Values estimated by a neural network for real and hypothetical materials.

| compound | method | remark | gate threshold voltage shift [V] |
|---|---|---|---|
| amorphous SiO2/HfO2 with a mixed-oxide dipole layer (75% Gd, 25% Tc) | ML-r2SCAN meta-GGA | a learned potential made the glass; this method failed a lab check; the HfO2 is largely crystalline | -0.374 |
| amorphous SiO2/HfO2 with a mixed-oxide dipole layer (75% Ra, 25% Al) | ML-r2SCAN meta-GGA | a learned potential made the glass; this method failed a lab check; the HfO2 is largely crystalline | -0.882 |
| amorphous SiO2/HfO2 with a mixed-oxide dipole layer (75% Sn, 25% B) | ML-r2SCAN meta-GGA | a learned potential made the glass; this method failed a lab check; the HfO2 is largely crystalline | -0.041 |
| amorphous SiO2/HfO2 with a mixed-oxide dipole layer (50% Ca, 50% Pr) | ML-r2SCAN meta-GGA | a learned potential made the glass; this method failed a lab check; the HfO2 is largely crystalline | -0.777 |
| amorphous SiO2/HfO2 with a mixed-oxide dipole layer (75% Sn, 25% In) | ML-r2SCAN meta-GGA | a learned potential made the glass; this method failed a lab check; the HfO2 is largely crystalline | -0.043 |
| amorphous SiO2/HfO2 with a mixed-oxide dipole layer (50% Dy, 50% Tm) | ML-r2SCAN meta-GGA | a learned potential made the glass; this method failed a lab check; the HfO2 is largely crystalline | -0.316 |
| amorphous SiO2/HfO2 with a mixed-oxide dipole layer (50% N, 50% Ga) | ML-r2SCAN meta-GGA | a learned potential made the glass; this method failed a lab check; the HfO2 is largely crystalline | -0.352 |
| amorphous SiO2/HfO2 with an oxide layer of 50% Pa and 50% Ti | ML-r2SCAN meta-GGA | a learned potential made the glass; this method failed a lab check; the HfO2 is largely crystalline | -0.150 |
| amorphous SiO2/HfO2 with an oxide layer of 75% Ga and 25% B | ML-r2SCAN meta-GGA | a learned potential made the glass; this method failed a lab check; the HfO2 is largely crystalline | 0.097 |
| amorphous SiO2/HfO2 with a mixed-oxide dipole layer (75% Dy, 25% Po) | ML-r2SCAN meta-GGA | a learned potential made the glass; this method failed a lab check; the HfO2 is largely crystalline | -0.684 |
| amorphous SiO2/HfO2 with a mixed-oxide dipole layer (50% Sr, 50% Eu) | ML-r2SCAN meta-GGA | a learned potential made the glass; this method failed a lab check; the HfO2 is largely crystalline | -0.830 |
| amorphous SiO2/HfO2 with a mixed-oxide dipole layer (75% Na, 25% Mg) | ML-r2SCAN meta-GGA | a learned potential made the glass; this method failed a lab check; the HfO2 is largely crystalline | -1.325 |
| amorphous SiO2/HfO2 with a mixed-oxide dipole layer (75% Ti, 25% Ca) | ML-r2SCAN meta-GGA | a learned potential made the glass; this method failed a lab check; the HfO2 is largely crystalline | -0.266 |
| amorphous SiO2/HfO2 with a mixed-oxide dipole layer (50% Ra, 50% Sn) | ML-r2SCAN meta-GGA | a learned potential made the glass; this method failed a lab check; the HfO2 is largely crystalline | -0.751 |
| amorphous SiO2/HfO2 with a mixed-oxide dipole layer (75% Pm, 25% Te) | ML-r2SCAN meta-GGA | a learned potential made the glass; this method failed a lab check; the HfO2 is largely crystalline | -0.529 |
| amorphous SiO2/HfO2 with an oxide layer of 50% Cs and 50% Na | ML-r2SCAN meta-GGA | a learned potential made the glass; this method failed a lab check; the HfO2 is largely crystalline | -2.055 |
| a-SiO2/a-HfO2 (Ge oxide layer, 3.6×10¹⁴ cations cm⁻²) | ML-r2SCAN meta-GGA | a learned potential made the glass; this method failed a lab check; the HfO2 is largely crystalline | -0.060 |
| amorphous SiO2/HfO2 with a mixed-oxide dipole layer (50% B, 50% Ho) | ML-r2SCAN meta-GGA | a learned potential made the glass; this method failed a lab check; the HfO2 is largely crystalline | -0.237 |
| amorphous SiO2/HfO2 with an oxide layer of 75% Li and 25% Sc | ML-r2SCAN meta-GGA | a learned potential made the glass; this method failed a lab check; the HfO2 is largely crystalline | -0.715 |
| amorphous SiO2/HfO2 with a mixed-oxide dipole layer (75% W, 25% Ti) | ML-r2SCAN meta-GGA | a learned potential made the glass; this method failed a lab check; the HfO2 is largely crystalline | -0.191 |
| amorphous SiO2/HfO2 with an oxide layer of 50% Ba and 50% La | ML-r2SCAN meta-GGA | a learned potential made the glass; this method failed a lab check; the HfO2 is largely crystalline | -1.063 |
| amorphous SiO2/HfO2 with a mixed-oxide dipole layer (75% Ta, 25% Sr) | ML-r2SCAN meta-GGA | a learned potential made the glass; this method failed a lab check; the HfO2 is largely crystalline | -0.440 |
| amorphous SiO2/HfO2 with a mixed-oxide dipole layer (50% Gd, 50% Sr) | ML-r2SCAN meta-GGA | a learned potential made the glass; this method failed a lab check; the HfO2 is largely crystalline | -0.859 |